Values estimated by a neural network for known or invented materials

## CaMg₁₁Pt [C2/m]
ML-r²SCAN results
width of hyperbolic range: 0.000 eV

## VCr2Pd9 [P4/mmm]
ML-r²SCAN results
width of hyperbolic range: 0.000 eV

## AsCr₂NiTb₂ [I4/mmm]
ML-r²SCAN results
width of hyperbolic range: 0.000 eV

## Ni₃O₁₀Tm₄ [Cmce]
ML-r2SCAN+U results
width of hyperbolic range: 0.234 eV